ML estimates for known or invented materials (not calculations)

## Ir(001) bonded to LiYF4(101) (scheelite structure)
ML-r2SCAN+rVV10 results
remark: this method failed a lab check
ideal work of separation: 0.56 J m-2

## Al(001) bonded to Pd2Si(11−21) (Fe2P structure)
ML-r2SCAN+rVV10 results
remark: this method failed a lab check
ideal work of separation: 2.68 J m-2

## Ir(001) bonded to Ga2O3(010) (β-gallia structure)
ML-r2SCAN+rVV10 results
remark: this method failed a lab check
ideal work of separation: 2.51 J m-2

## Cu(111) bonded to Ni2Si(210) (Co2Si structure)
ML-r2SCAN+rVV10 results
remark: this method failed a lab check
ideal work of separation: 3.44 J m-2